## HfAlIn6Au20 [No. 12]
ML-r2SCAN results
bulk modulus B: 118 GPa

## NaTa2Nb6Al9O34 [No. 6]
ML-r2SCAN results
bulk modulus B: 155 GPa

## Ni17S18 [No. 166]
ML-r2SCAN results
bulk modulus B: 104 GPa

## PtCuZn2 [No. 139]
ML-r2SCAN results
bulk modulus B: 167 GPa

## BaAl2O3(TeO3) [No. 6]
ML-r2SCAN results
bulk modulus B: 74 GPa

## Sm2Cu2SeS3 [No. 15]
ML-r2SCAN results
bulk modulus B: 75 GPa

## LaSrCu4 [Cmmm]
ML-r2SCAN results
bulk modulus B: 60 GPa

## CuGa2S4 [Fd-3m]
ML-r2SCAN+rVV10 results
bulk modulus B: 96 GPa

## NiGaCr4Se8 [No. 216]
ML-r2SCAN results
bulk modulus B: 76 GPa

## NaFeCo3F12 [No. 65]
ML-r2SCAN+U results
bulk modulus B: 89 GPa

## Mn3V2Ge3O12 [No. 230]
ML-r2SCAN+U results
bulk modulus B: 155 GPa

## YHf2N4 [No. 122]
ML-r2SCAN results
bulk modulus B: 189 GPa